Neural-network predictions for materials that may not exist.

compound; space group; theory; hole mass (along c) [m_e]
SrRbAs; P4/nmm; ML-r²SCAN+rVV10; 1.9
Sc₂Ge₂O₇; P4₁2₁2; ML-r²SCAN; 8
Ag₆Cd₃S₂Cl₈; P2₁; ML-r²SCAN+rVV10; 3.0
C₈H₁₂N₂S₂Ru₂; Cmc2₁; ML-r²SCAN+rVV10; 4
InCs₂TlCl₆; R3; ML-r²SCAN+rVV10; 1.6
NbCoBa₄O₈; Cmmm; ML-r²SCAN+U; 2.9
PbLi₄O₄; Cmcm; ML-r²SCAN; 2.9
BiNaOSe; Pca2₁; ML-r²SCAN; 0.7
Tl₃Al₅Cs₂Se₁₀; C2; ML-r²SCAN+rVV10; 2.3
GaInK₄Cs₂Br₆Cl₆; R3; ML-r²SCAN+rVV10; 12
CuAuF6; P312; ML-r²SCAN; 1.2
CoTlCs₂O₄; I4̄; ML-r²SCAN+U; 9
PrKSe₂; R3̄m; ML-r²SCAN+rVV10; 2.9
Ga₂SrO₄; Imma; ML-r²SCAN; 3
Nb₂P₂O₇; C2/c; ML-r²SCAN+U; 4
PtZn₂Be₃Se₆; P1; ML-r²SCAN; 1.7
PtPdMg₂Sr₆O₁₂; I222; ML-r²SCAN; 2.2
ScSrIO₆; P3̄1c; ML-r²SCAN; 7
Ba2Sr4Sb6O15; P21/c; ML-r²SCAN+rVV10; 1.3
NpSc₃Li₄Se₈; R3̄m; ML-r²SCAN; 6
HfMg₇N₆; Ibam; ML-r²SCAN; 1.4
SnBaAtI₂N; Pnma; ML-r²SCAN+rVV10; 1.6
Al₃Na₅F₁₄; P4/mnc; ML-r²SCAN; 13
NaYN₄O₁₂; Cc; ML-r²SCAN+rVV10; 14
beta-Rb₂C₂O₄; -; ML-r²SCAN; 9
ZnCaS₂; I4̄2d; ML-r²SCAN; 0.7
Rh₃Ag₃La₄Se₁₂; R3̄; ML-r²SCAN; 1.4
W₄LaLi₅O₁₆; I4₁/a; ML-r²SCAN; 12
ICd2Sc2As2P; R-3m; ML-r²SCAN; 2.9
Na₅Cs₃H₈; R3̄m; ML-r²SCAN+rVV10; 1.3
K₂PtI₂Cu₄; I4/mmm; ML-r²SCAN+rVV10; 1.7
ZrCaF₆; R3̄; ML-r²SCAN; 10